# A fitted model's guesses for materials that may not exist

With ML-r2SCAN+D3, we obtain for amorphous Ge29Te59Se12 (remark: a learned potential made the glass) a ΔEf of 0.02 eV per atom.
Calculations on amorphous Ge4Ga4Te82Se10 with ML-r2SCAN+D3 (remark: a learned potential made the glass) yield a ΔEf of 0.05 eV per atom.
Calculations on amorphous Si0.52Sc0.33Al0.09La0.06O1.051N0.472 with ML-r²SCAN (remark: a learned potential made the glass) yield a ΔEf of -2.61 eV per atom.
With ML-r2SCAN+D3, we obtain for amorphous Sb16Ge12Te67S5 (remark: a learned potential made the glass) a ΔEf of 0.03 eV per atom.
Calculations on amorphous As14Se86 with ML-r2SCAN+D3 (remark: a learned potential made the glass) yield a ΔEf of 0.06 eV per atom.
With ML-r²SCAN, we obtain for amorphous Si46Al30Ta14Sc10 oxynitride with 6% N (remark: a learned potential made the glass) a ΔEf of -2.91 eV per atom.
Calculations on amorphous S30Sb22Se19Te29 with ML-r2SCAN+D3 (remark: a learned potential made the glass) yield a ΔEf of -0.05 eV per atom.
With ML-r²SCAN, we obtain for amorphous Si0.45Sr0.44Y0.11O0.816N0.459 (remark: a learned potential made the glass) a ΔEf of -2.48 eV per atom.
With ML-r²SCAN, we obtain for amorphous 93SiO2–7Sc2O3 (mol%) (remark: a learned potential made the glass) a ΔEf of -2.99 eV per atom.
With ML-r²SCAN, we obtain for amorphous Si0.91Y0.09O1.676N0.186 (remark: a learned potential made the glass) a ΔEf of -2.75 eV per atom.
With ML-r2SCAN+D3, we obtain for amorphous As28Sb21Se18Te33 (remark: a learned potential made the glass) a ΔEf of 0.02 eV per atom.
With ML-r²SCAN, we obtain for amorphous Si0.51La0.4Ta0.09O1.483N0.241 (remark: a learned potential made the glass) a ΔEf of -3.00 eV per atom.
Calculations on amorphous Sb14Ge20As13S53 with ML-r2SCAN+D3 (remark: a learned potential made the glass) yield a ΔEf of -0.17 eV per atom.
Calculations on amorphous Ta69Sr20Ti11 oxynitride with 35% N with ML-r²SCAN (remark: a learned potential made the glass) yield a ΔEf of -2.26 eV per atom.
With ML-r2SCAN+D3, we obtain for amorphous Ge25Te75 (remark: a learned potential made the glass) a ΔEf of 0.08 eV per atom.
Calculations on amorphous 51.5Sc2O3–48.5SiO2 (mol%) with ML-r²SCAN (remark: a learned potential made the glass) yield a ΔEf of -3.40 eV per atom.